Predictions of a model fitted to DFT for real and hypothetical materials (not simulated directly):

ML-r2SCAN predicts that a single Pt ↔ Ti site swap in cubic TiPt3 in Pm-3n (charge: 0) has a close anti-site pair energy of 2.1 eV.